Properties predicted by machine learning for materials that may not exist (not first-principles results).

ML-HSE06 run on Yb(AuH2)2 (I41/amd) finished: estimated VBM–CBM gap = 0.05 eV
ML-r2SCAN run on amorphous Cr0.56Ti0.44 (remark: a learned potential made the glass; the modulus is about 15% above a fully relaxed glass's) finished: Young's modulus E = 99 GPa
ML-r²SCAN+rVV10 with HSE06 band edges run on TaVO5 (100)/GaP (110) heterojunction finished: valence band step from the substrate to the film = -3.15 eV
ML-r²SCAN+D4 run on Sc(BF4)3 (P63/m), (10-11) facet finished: surface energy σ = 0.32 J/m^2